Machine-learning estimates, not calculations

the Sn(100)/spinel-structured ZnGa2O4(001) interface was studied in ML-predicted r2SCAN+rVV10 (remark: this method failed a lab check: a work of adhesion's change between two substrates), where its work of interfacial separation per unit area equals 0.76 J m⁻².
the Ca(001)/wurtzite-structured BeO(10−10) interface was studied in ML-predicted r2SCAN+rVV10 (remark: this method failed a lab check: a work of adhesion's change between two substrates), where its work of interfacial separation per unit area equals 0.53 J m⁻².
Fm-3m SrSe(100) deposited on F-43m CdSe(100) was studied in ML-predicted r2SCAN+rVV10, where its interface separation energy equals 0.69 J m⁻².
Within ML-predicted r2SCAN+rVV10, I4/mcm Zr2Si(001) on P-3m1 Ho2O2Se(0001) (remark: this method failed a lab check: work of separation) is found to have an interface separation energy of 2.22 J m⁻².
Within ML-predicted r2SCAN+rVV10, Pm-3m Fe4N(100) deposited on P42/n Nb3Si(100) is found to have an interface separation energy of 4.69 J m⁻².
Pm-3m AuZn(110) deposited on P63/mmc Re(10-10) was studied in ML-predicted r2SCAN+rVV10, where its interface separation energy equals 3.37 J m⁻².
R-3c Ni3C(10-14) on Pm-3m HoRh(100) was studied in ML-predicted r2SCAN+rVV10, where its interface separation energy equals 4.2 J m⁻².
P63mc GaN(11-20) on I-42m NiSi3P4(101) was studied in ML-predicted r2SCAN+rVV10, where its interface separation energy equals 1.59 J m⁻².
Within ML-predicted r2SCAN+rVV10, I4/mmm TiGa3(112) deposited on P21/m TaSe3(001) is found to have an interface separation energy of 1.02 J m⁻².
P4/nmm TaMoN(001) deposited on Ibam SiSe2(010) was studied in ML-predicted r2SCAN+rVV10 (remark: this method failed a lab check: work of separation), where its interface separation energy equals 0.67 J m⁻².
Pm-3m PrMg(110) deposited on F-43m SiGe(110) was studied in ML-predicted r2SCAN+rVV10 (remark: this method failed a lab check: work of separation), where its interface separation energy equals 2.65 J m⁻².
Pm-3m Sr3SnO(100) deposited on P63/mmc Ta2AlC(0001) was studied in ML-predicted r2SCAN+rVV10, where its interface separation energy equals 2.17 J m⁻².
Within ML-predicted r2SCAN+rVV10, Cmc21 Si2N2O(010) deposited on P42/mnm FeF2(001) is found to have an interface separation energy of 2.4 J m⁻².
P63/mmc NiSb(0001) on Fd-3m LaMg2(111) was studied in ML-predicted r2SCAN+rVV10, where its interface separation energy equals 3.09 J m⁻².
Pnma Co2Si(001) deposited on Cmcm YGe(001) was studied in ML-predicted r2SCAN+rVV10, where its interface separation energy equals 2.6 J m⁻².
Within ML-predicted r2SCAN+rVV10, P4/ncc Sr3SiO5(101) on P-3m1 Ge2As2Te5(0001) is found to have an interface separation energy of 0.67 J m⁻².